README: all listed values are machine-learned estimates of what the stated method would give and should not be cited as calculations or measurements. Some random noise has been added.

The ML-predicted HSE06 prediction for the pair binding energy (neutral charge states, negative if unbound) of a defect pair in monolayer WSe2 with Zn at a site normally held by W next to a single Ca atom replacing W is 0.8 eV.
Evaluating the interfacial segregation energy for one F atom in an interstitial position placed at the amorphous La2O3-on-Si(001) interface (remark: an idealized interface; a learned potential made the glass) with ML-predicted r2SCAN gives about -1.68 eV.
Applied to the Cu(111)-on-NiSi(011) (MnP structure) interface carrying 1.2e15 atoms/cm² of C (remark: this method has passed no lab check, and failed one on pairs that react), ML-predicted r2SCAN+rVV10 gives the relaxed separation energy per unit area as about 2.14 J/m2.
In ML-predicted r2SCAN, the relaxed work of adhesion associated with Li(110) on HfC(110) (rock salt structure) with 0.86 ML of Cl trapped beneath the film (remark: not checked against measurements) is 2.24 J/m².
The entry for In(101) on La-ended X1 oxyorthosilicate-type La2SiO5(010) with F at an areal density of 3.2 nm^-2 where the two meet (remark: not checked against measurements) records the ML-predicted r2SCAN work of adhesion (energy per area to part the interface into relaxed surfaces, leaving the impurity where the energy is lower) as about 0.9 J/m2.
With the ML-predicted r2SCAN functional, the best-site segregation energy (interface minus semiconductor interior) for a single H interstitial located at the Si(001)/amorphous Ho2Si2O7 boundary (remark: an idealized interface; a learned potential made the glass) works out to -2.1 eV.
The ML-predicted HSE06 value of the binding energy (energy released when two neutral defects form a neutral pair) for the first-neighbour pair formed by a single W interstitial and Be on the Ge sublattice in SiGe is about 1.48 eV.
Within ML-predicted HSE06, the cluster binding energy (isolated neutral vacancy and dopants minus the neutral cluster) for a monovacancy with one P and one C substituted in its first shell in Ge comes to 1.3 eV.
The entry for the Nb3Ge/Si(111) heterointerface hosting Ta at an interstitial site (remark: an idealized interface) records the ML-predicted r2SCAN segregation energy per dopant atom as -3.05 eV.
Method: ML-predicted HSE06; property: pairing energy (isolated neutral defects minus neutral pair, positive if bound); structure: GaP containing substitutional Fe on the Ga site and a single Be atom replacing Ga as nearest neighbours; value: about 0.6 eV.
The binding energy (separated minus paired, all defects neutral) that ML-predicted HSE06 assigns to the nearest-neighbour configuration of S at an interstitial site and an interstitial O atom in SiGe, ordered as zinc blende (the real alloy is random) is 0.9 eV.
In the ML-predicted HSE06 description of an interstitial vanadium atom paired with an extra Ta atom between lattice sites at nearest-neighbour distance in rutile TiO2 (remark: all defects neutral), the pair binding energy is -0.44 eV.
We consider a complex of Pd at a site normally held by Ge and the Pd_Ge substitutional defect at nearest-neighbour separation in SiGe, for which the ML-predicted HSE06 binding energy (energy released when two neutral defects form a neutral pair) is about 0.39 eV.
